Estimates from a network trained on simulations for possibly hypothetical materials (not first-principles results):

## Sb(0001) bonded to Al-ended Nb₂AlC(0001)
ML-r2SCAN+rVV10 results
remark: this method failed a lab check
work of separation: 1.08 J/m²

## V(110) bonded to ZrO2-ended BaZrO₃(001)
ML-r2SCAN+rVV10 results
remark: this method failed a lab check
work of separation: 1.97 J/m²

## Rh(001) bonded to HfN(110)
ML-r2SCAN+rVV10 results
remark: this method failed a lab check
work of separation: 4.65 J/m²

## La(111) bonded to RuB₂(110)
ML-r2SCAN+rVV10 results
remark: this method failed a lab check
work of separation: 3.57 J/m²

## V(110) bonded to C54-type TiSi₂(001)
ML-r2SCAN+rVV10 results
remark: this method failed a lab check
work of separation: 4.70 J/m²

## Pt(001) on Ta-ended TaN(0001) (tungsten carbide structure)
ML-r2SCAN+rVV10 results
remark: this method failed a lab check
work of separation: 6.49 J/m²

## Tl(0001) bonded to Ti-ended Ti₂SnC(0001)
ML-r2SCAN+rVV10 results
remark: this method failed a lab check
work of separation: 2.46 J/m²

## Ca(111) bonded to SrMoO₃(110)
ML-r2SCAN+rVV10 results
remark: this method failed a lab check
work of separation: 2.18 J/m²

## Sb(0001) on Ti-ended Ti2GaC(0001) (211 MAX structure)
ML-r2SCAN+rVV10 results
remark: this method failed a lab check
work of separation: 2.19 J/m²

## Zn(0001) bonded to La-ended La₂SiO₅(010)
ML-r2SCAN+rVV10 results
remark: this method failed a lab check
work of separation: 0.67 J/m²

## RuAl(110) bonded to 4H-type SiC(101̄0)
ML-r2SCAN+rVV10 results
remark: this method failed a lab check
work of separation: 3.42 J/m²

## Au(111) on Al-ended Nb2AlC(0001) (211 MAX structure)
ML-r2SCAN+rVV10 results
remark: this method failed a lab check
work of separation: 3.28 J/m²

## Tl(0001) bonded to Ti-ended Ti₂SC(0001)
ML-r2SCAN+rVV10 results
remark: this method failed a lab check
work of separation: 2.44 J/m²

## Al(111) bonded to ZrN(001)
ML-r2SCAN+rVV10 results
remark: this method failed a lab check
work of separation: 1.79 J/m²

## Ga(010) bonded to Hf-ended SrHfO₃(010)
ML-r2SCAN+rVV10 results
remark: this method failed a lab check
work of separation: 0.95 J/m²

## Ga(010) on B-ended ReB2(0001) (rhenium diboride structure)
ML-r2SCAN+rVV10 results
remark: this method failed a lab check
work of separation: 1.58 J/m²

## Tl(0001) on Pt-ended PtCoO2(0001) (delafossite structure)
ML-r2SCAN+rVV10 results
remark: this method failed a lab check
work of separation: 3.26 J/m²

## Ir(001) bonded to Ca-ended CaTiO₃(010)
ML-r2SCAN+rVV10 results
remark: this method failed a lab check
work of separation: 1.40 J/m²

## Ir(111) on Ta-ended Ta2AlC(0001) (211 MAX structure)
ML-r2SCAN+rVV10 results
remark: this method failed a lab check
work of separation: 6.50 J/m²

## Tl(0001) bonded to K-ended KMgF₃(001)
ML-r2SCAN+rVV10 results
remark: this method failed a lab check
work of separation: 0.24 J/m²

## Ga(010) bonded to CaTiO₃(100)
ML-r2SCAN+rVV10 results
remark: this method failed a lab check
work of separation: 0.89 J/m²

## Ta(110) on W2B(101) (CuAl2 structure)
ML-r2SCAN+rVV10 results
remark: this method failed a lab check
work of separation: 5.46 J/m²

## AgMg(110) bonded to β-gallia-type Al₂O₃(100)
ML-r2SCAN+rVV10 results
remark: this method failed a lab check
work of separation: 0.47 J/m²

## AgMg(110) bonded to polar orthorhombic hafnia-type ZrO₂(210)
ML-r2SCAN+rVV10 results
remark: this method failed a lab check
work of separation: 1.28 J/m²